Machine-learning estimates, not calculations

* AlAs (F-43m), Ni<sub>i</sub> migration, zinc-blende, 2+ charge state: ML-estimated r²SCAN migration barrier 0.78 eV
* molybdenite (MoS<sub>2</sub>) (P6<sub>3</sub>/mmc), Si substituting for Mo next to Ta substituting for Mo: ML-estimated HSE06 pair binding energy (isolated defects minus complex) for Fermi energy at the conduction band edge -0.85 eV
* HfSiO<sub>4</sub> (I4<sub>1</sub>/amd), Ta<sub>i</sub> migration, zircon-type, 1+ charge state: ML-predicted r²SCAN migration barrier 0.71 eV
* monoclinic HfO2 (P21/c), Te on O's site next to interstitial O: estimated HSE06 (remark: shallow levels aren't counted) (+2/0) charge transition level below the CBM 3.25 eV